Machine-learning estimates, not calculations

formula & symmetry & system & functional & remark & result \\
\hline
monoclinic HfZrO4 & #7 & Re–Be complex (Re_Hf–Be_Zr), ordered alloy & ML-estimated HSE & shallow levels aren't counted & transition level (4-/5-) above E_v 5.3 eV \\
monoclinic HfO2 & P21/c & Mg on Hf's site next to interstitial O & ML-HSE & shallow levels aren't counted & transition level (2-/4-) above E_v 3.04 eV \\
monoclinic ZrO2 & #14 & Sr–Si complex (Sr_Zr–Si_O) & ML-predicted HSE & shallow levels aren't counted & transition level (2+/0) above E_v 3.22 eV \\
3C-SiC & #216 & K–O complex (K_i–O_C) & ML-predicted HSE & shallow levels aren't counted & triple donor level (3+/2+) above E_v 0.98 eV \\
alpha-Al2O3 & R-3c & Y on Al's site next to Zr on Al's site & estimated HSE & shallow levels aren't counted & double donor level (2+/1+) above E_v 0.13 eV \\